Rough figures, taken from calculations and perturbed at random.

The approximate PBE0 value of the transition level above valence band (+4/+3) for a N–Si defect pair (N_O–Si_Hf) in hafnia (HfO2) (Pca21) (remark: N_O–Si_Hf(+4) has rearranged away from the named sites) is 2.27 eV.
Checked the approximate HSE06 hybrid DFT transition level above valence band (-1/-2) for Hf on Al's site next to Hf on Al's site in wurtzite AlN (P63mc) and got 5.95 eV.
Approximate r2SCAN meta-GGA predicts the transition level above valence band (+1/0) for As on the B site (As_B) in zinc-blende boron arsenide to be 0.8 eV.
Using approximate r2SCAN meta-GGA, we find that the transition level above valence band (-1/-2) for a C–Se defect pair (C_S–Se_S) in molybdenite (molybdenum disulphide) (P63/mmc) (remark: C_S–Se_S(-1) has its parts in two layers; C_S–Se_S(-2) has its parts in two layers) is 1.30 eV.
For a system consisting of Sr replacing Hf (Sr_Hf) in hafnia (HfO2) (Pca21) (remark: the host may rearrange around Sr_Hf(+2); the host may rearrange around Sr_Hf(+1)), the approximate PBE0 transition level above valence band (+2/+1) is about 1.15 eV.
The approximate HSE06 hybrid DFT data give the transition level above valence band (+3/+1) for a vacancy of O next to interstitial H in InGaZnO4 (P2/m, an ordered alloy) (remark: v_O–H_i(+3) may not be converged) as 2.00 eV.
The transition level above valence band (0/-2) for an Al–H defect pair (Al_Si–H_i) in quartz (silica) (P3221) (remark: Al_Si–H_i(-2) is lower with its parts further apart), according to approximate r2SCAN meta-GGA, is 5.4 eV.
At the approximate r2SCAN meta-GGA level, the transition level above valence band (0/-1) for B on Si's site next to interstitial C in 4H-SiC (P63mc) is about 2.2 eV.
Estimated transition level above valence band (+3/+1) for a N–Si defect pair (N_O–Si_Hf) in ferroelectric orthorhombic hafnia (approximate PBE0): about 2.74 eV.
This section concerns a Hf–vacancy defect pair (Hf_Si–V_Si) in alpha-quartz silica (P3221) (remark: the host may rearrange around Hf_Si–v_Si(-1); Hf_Si–v_Si(-4) can rearrange into a lower defect; Hf_Si–v_Si(-4) has rearranged away from the named sites; Hf_Si–v_Si(-4) may not be converged; Hf_Si–v_Si can rearrange into a lower defect), whose transition level above valence band (-1/-4) in approximate r2SCAN meta-GGA is 5.1 eV.
